Approximate values from a learned model for known or invented materials (not calculations)

When SrRh6SiAs3 [P-6m2] is calculated with ML-DFT (r2SCAN), the ħω_p is 3.06 eV. We ran ML-r2SCAN+rVV10 with HSE06 band edges on Al-site Mg in CaAl2Te4 [P4/nbm] (remark: further charges may be stable) and found that its trap level Et − Ev (0/−) is 0.13 eV. We ran an ML model of the study of adsorption in HSE06+D4 (starting from r2SCAN's structures) on a (110)-oriented WMn2 surface [Immm] and found that its H* adsorption energy ΔE_ads (hybrid DFT, HSE06+D4) is -1.00 eV. When the P self-interstitial in GaInP2 [P-4m2] is calculated with ML-hybrid DFT (HSE06) (remark: further charges may be stable), the trap level Et − Ev (0/−) is 1.24 eV. When the Al0.375Ga0.625As0.875P0.125/AlAs1−xPx (x = 0.5) interface grown on GaAs(001) is calculated with ML-HSE06 + SOC (remark: this method failed a lab check), the conduction band offset of AlAs0.5P0.5 with respect to Al0.375Ga0.625As0.875P0.125 is -0.47 eV. When Ba and Mn on each other's sites in Ba3Mn2O8 [R-3m] (charge: 0) is calculated with ML-r2SCAN+U, the total energy change on exchanging the positions of two nearby atoms is 7.44 eV. We ran ML-hybrid DFT (HSE06) on LiHo3Ge2O8F2 [C2/c] (remark: 4f levels left out) and found that its predicted bandgap energy is 6.26 eV. When InI(010) with a hexagonal CdS(11-20) overlayer is calculated with ML-r2SCAN+rVV10 with HSE06 band edges, the valence band offset of CdS with respect to InI is -1.46 eV. We ran ML-r2SCAN+rVV10 on RbNaMg2As2 [P4mm] and found that its electron effective mass is 0.171 m_e. When an isolated Pt solute atom in Zr [P6_3/mmc] is calculated with ML-DFT (r2SCAN), the E_sol relative to the pure solute element is -1.28 eV. When single-layer PdSe2 on a Ru(0001) electrode is calculated with ML-r2SCAN+rVV10, the unrelaxed work of separation W_sep is 3.44 J m⁻². When Rb2Ac2Se2N2O11 [P-3m1] is calculated with ML-DFT (r2SCAN), the effective mass of holes is 4.9 m_e. When ZrTiMnV2SnO10 [P4_2nm] is calculated with ML-r2SCAN+U, the effective mass of holes is 10.0 m_e. When the KxAg1−xNbO3 (x = 0.5)/KNbO3 interface grown on LaScO3(001) is calculated with an ML model of a dielectric-dependent hybrid + SOC (remark: this method failed a lab check), the conduction band offset of KNbO3 with respect to K0.5Ag0.5NbO3 is -0.05 eV. When KCl(001) covered by Tl(0001) is calculated with ML-r2SCAN+rVV10 (remark: this method failed a lab check), the work of separation (WoS) is 0.24 J m⁻². We ran ML-DFT (r2SCAN) on amorphous Si58Al42 oxynitride with 11% N (remark: a learned potential made the glass) and found that its predicted gap with tail states is 3.92 eV. When TiNi9Ge2 [P4/mmm] is calculated with ML-DFT (r2SCAN), the shear modulus is 101 GPa. When InAs/Al0.9375Ga0.0625As0.3125Sb0.6875 on GaAs0.625Sb0.375(001) is calculated with ML-HSE06 + SOC (remark: this method failed a lab check), the valence band offset of InAs with respect to Al0.9375Ga0.0625As0.3125Sb0.6875 is -0.10 eV. When β-gallia-structured Ga2O3(010) covered by Ru(0001) is calculated with ML-r2SCAN+rVV10 with HSE06 band edges, the Ec − EF at the interface is 1.14 eV. We ran ML-r2SCAN+rVV10 with HSE06 band edges on rhombohedral LaAlO3(01-12) with an AlF3(10-14) overlayer and found that its valence band offset of AlF3 with respect to LaAlO3 is -4.78 eV. When the Ge_Ti + Ti_Ge antisite pair in CaTiGe3O9 [P-6c2] (charge: 0) is calculated with ML-DFT (r2SCAN), the total energy change on exchanging the positions of two nearby atoms is 0.26 eV. We ran ML-r2SCAN+rVV10 on amorphous Ge15Sb54Te31 (remark: a learned potential made the glass) and found that its E_form is 0.09 eV/atom. We ran ML-DFT (r2SCAN) on a neutral vacancy on the Sr sublattice in Sr3Mg2Ge4 [C2/m] (Sr-rich conditions) and found that its formation energy is 2.65 eV. We ran ML-r2SCAN+rVV10 on Ba2Bi2O5(10-1) covered by BaAgSb(10-10) (remark: this method failed a lab check) and found that its work of interfacial separation is 0.63 J m⁻². When TlFeSbO6 [Cmcm] is calculated with ML-DFT (r2SCAN), the enthalpy of formation is -1.21 eV/atom. We ran ML-r2SCAN+rVV10 on amorphous indium silicon oxide (In0.69Si0.31O1.655) (remark: a learned potential made the glass) and found that its density is 5.50 g cm⁻³. We ran ML-DFT (r2SCAN) on Tb2O2Te [I4/mmm] and found that its high-frequency dielectric constant ε∞ is 6.40. When CuAu(101) on ZrC(110) (rock salt structure) is calculated with ML-r2SCAN+rVV10 (remark: this method failed a lab check), the work of separation (WoS) is 3.08 J m⁻². We ran ML-r2SCAN+rVV10 with HSE06 band edges on Pbcn V2C(110) on Fm-3m GeTe(100), fit 2 (remark: this method failed a lab check) and found that its Ec − EF at the interface is 0.31 eV. When a (112)-oriented SO3 surface [I-42d] is calculated with ML-DFT (r2SCAN), the valence band maximum below the vacuum level is 9.80 eV. When Rb2Li2CePdF12 [P3] is calculated with ML-DFT (r2SCAN), the effective mass of holes is 31.3 m_e. We ran ML-DFT (r2SCAN) on Rb4Al2BiSbF16 [P1] and found that its ion-clamped dielectric constant (r²SCAN) is 2.26.